Estimates from a network trained on simulations for known or invented materials.

Compound  Space group  System  Functional  Remark  Result
PdFe<sub>2</sub>Sc<sub>4</sub>Mg  Imma, No. 74  -  ML-r2SCAN  -  estimated band gap 0.00 eV
Mn<sub>7</sub>Li<sub>3</sub>P<sub>3</sub>S<sub>2</sub>O<sub>22</sub>  P-1, No. 2  -  ML-HSE06  -  electronic permittivity 2.83
trigonal La<sub>2</sub>O<sub>3</sub> (0001)/NdCd (111)  -  -  ML-r2SCAN+rVV10  this method failed a lab check  work of separation 1.29 J/m²
Hf2TiSiO8  I-4  -  ML-HSE06  -  estimated band gap 4.85 eV
cubic TaN (100) on an IrAs<sub>3</sub> (100) substrate  -  -  ML-r2SCAN+rVV10 with HSE06 band edges  this method failed a lab check  electron barrier 1.23 eV
amorphous 43.2Al<sub>2</sub>O<sub>3</sub>·18.9Bi<sub>2</sub>O<sub>3</sub>·18B<sub>2</sub>O<sub>3</sub>·19.8SiO<sub>2</sub>  -  -  ML-r2SCAN with HSE06's shift  a learned potential made the glass; this method failed a lab check  estimated Tauc gap 4.43 eV
Pd<sub>2</sub>TlTi<sub>7</sub>Hf  Cmcm, No. 63  -  ML-r2SCAN, quasi-harmonic to first order  -  mean linear thermal expansion at 300 K by r2SCAN 9.2 10⁻⁶/K
amorphous Se52Y30Al18 oxynitride with 40% N  -  -  ML-r2SCAN  a learned potential made the glass  estimated gap with tail states 2.54 eV
NaLaSn  P63/mmc  -  ML-r2SCAN  -  formation energy -0.66 eV per atom
MnPSe3  R-3  (0001) surface, from the bulk band edges  ML-HSE06  -  ionization potential 6.19 eV
VAl<sub>2</sub>Cl<sub>9</sub>  P-3m1, No. 164  -  ML-r2SCAN+U  -  bulk modulus 12.0 GPa
Au<sub>4</sub>Mg<sub>5</sub>Ge  P4/mmm, No. 123  -  ML-r2SCAN  -  plasma frequency 7.91 eV
Be<sub>2</sub>Si<sub>2</sub>Bi<sub>3</sub>P  C2, No. 5  -  ML-r2SCAN+rVV10  -  bulk modulus 64 GPa
P42/mnm MoO2(001) on Pm-3m SrZrO3(110)  -  -  ML-r2SCAN+rVV10 with HSE06 band edges  this method failed a lab check  electron barrier 1.67 eV
MgC6F5  Cmcm  (001) surface, from the bulk band edges  ML-r2SCAN+rVV10  -  ionization potential 6.70 eV
In<sub>4</sub>ZnP<sub>4</sub>S  R3m, No. 160  neutral missing S atom, S-rich conditions  ML-r2SCAN+rVV10  -  formation energy 3.24 eV
F-43m InSb(110) on Fm-3m NaCl(110)  -  -  ML-r2SCAN+rVV10  this method failed a lab check  work of separation 0.26 J/m²
Sc<sub>5</sub>Gd<sub>3</sub>O<sub>12</sub>  Ia-3d, No. 230  Gd vacancy diffusion, ion charge: 3, path: the easiest  ML-HSE06 on a learned potential's paths  -  migration barrier 2.68 eV
Cs4Ni3Fe3W2O16  Cm  -  ML-r2SCAN+U  -  shear modulus 28.3 GPa
amorphous SiO<sub>2</sub>/HfO<sub>2</sub> with a mixed-oxide dipole layer (75% Ga, 25% Al)  -  -  ML-r2SCAN  a learned potential made the glass; this method failed a lab check; the HfO2 is largely crystalline  threshold shift 0.151 V
ordered Hf<sub>1.5</sub>Ti<sub>1.5</sub>In<sub>3</sub>N<sub>4</sub>  R3, No. 146  -  ML-r2SCAN  -  resistivity at 300 K 30.9 μΩ cm
crystalline Mo3WTc4 on amorphous ZrO2  -  -  ML-r2SCAN  a learned potential made the glass; this method failed a lab check  effective work function 4.11 eV
RaAlGaO<sub>3</sub>F<sub>2</sub>  P-62c, No. 190  -  ML-r2SCAN  -  mean electron effective mass 0.40 electron masses
W<sub>26</sub>S<sub>53</sub>  P1, No. 1  -  ML-r2SCAN  without LO-TO splitting  highest zone-center phonon frequency 457 cm⁻¹